# ML estimates for known or invented materials (not calculations)

- Hf–W glass (62 at.% Hf and 38 at.% W): ML-r2SCAN+rVV10 (remark: a learned potential made the glass) formation energy 0.19 eV/atom
- Na₀.₅K₀.₅TaO₃/BiAlO₃ heterojunction on a (001) Ba₀.₅Pb₀.₅TiO₃ substrate: an ML model of a dielectric-dependent hybrid + spin-orbit coupling (remark: this method failed a lab check) electron barrier from the first layer into the second -0.46 eV
- Cd₂AlAsS₂ (space group #44): ML-r2SCAN+rVV10 mean electron effective mass 0.162 electron masses
- crystalline In₃TaC₄/amorphous HfO₂ gate stack: ML-r2SCAN (remark: a learned potential made the glass) unrelaxed work of separation 1.34 J/m²
- I4/mmm TaNi2(001) on F-43m TbNiSb(110): ML-r2SCAN+rVV10 with HSE06 band edges (remark: this method failed a lab check; 4f levels left out) electron barrier 0.19 eV
- platinum(II) sulfide (PtS) (space group #84), substitutional Br on the S site: ML-r2SCAN with HSE06 band edges (remark: further charges may be stable) transition level above valence band (+1/0) 1.23 eV
- CaZn6Ga4 (space group P-6m2), (20-21) surface: ML-r2SCAN surface energy 0.76 J/m²
- LaIn₀.₅Al₀.₅O₃/Na₀.₅K₀.₅TaO₃ heterojunction on a (001) SrTiO₃ substrate: an ML model of a dielectric-dependent hybrid + spin-orbit coupling (remark: this method failed a lab check) hole barrier from the first layer into the second 0.08 eV
- monolayer GaTe on a Ti₃C₂Cl₂ electrode: ML-r2SCAN+rVV10 with HSE06 band edges (remark: this method failed a lab check) electron barrier 1.04 eV
- chalcopyrite AgInTe₂ (001)/SnF₂ (111) [Fm3̄m]: ML-r2SCAN+rVV10 (remark: this method failed a lab check) work of separation 0.22 J/m²
- tetragonal Sr₃Ti₂O₇ (001)/rock-salt LiI (100): ML-r2SCAN+rVV10 with HSE06 band edges valence offset (film less substrate) -0.77 eV
- In0.25Ga0.75As/InAs0.25P0.75 on InP(001): ML-HSE06 + spin-orbit coupling (remark: this method failed a lab check) electron barrier from the first layer into the second 0.13 eV